A fitted model's guesses for known or invented materials (not simulated directly).

[ML-r²SCAN+rVV10 with HSE06 band edges] Ti(0001) on Li2O(111) (antifluorite structure): n-SBH = 3.52 eV
[ML-r²SCAN+rVV10 with HSE06 band edges] wurtzite-structured AlN(11−20) covered by Os(0001): n-SBH = 3.16 eV
[ML-r²SCAN+rVV10 with HSE06 band edges] rock salt-structured MgO(001) covered by Rh(111): n-SBH = 3.89 eV
[ML-r²SCAN+rVV10 with HSE06 band edges] wurtzite-structured AlN(10−10) covered by La(111): n-SBH = 2.48 eV
[ML-r²SCAN+rVV10 with HSE06 band edges] Al2O3(11−20) (corundum type) covered by Pt3Sn(111): n-SBH = 3.69 eV
[ML-r²SCAN+rVV10 with HSE06 band edges] Ru(0001) on CaF2(111) (fluorite structure): n-SBH = 3.82 eV
[ML-r²SCAN+rVV10 with HSE06 band edges] Na(110) on Al-ended LiAlO2(101) (γ-LiAlO2 structure): n-SBH = 1.94 eV
[ML-r²SCAN+rVV10 with HSE06 band edges] sinoite-structured Si2N2O(010) covered by TiN(001): n-SBH = 3.71 eV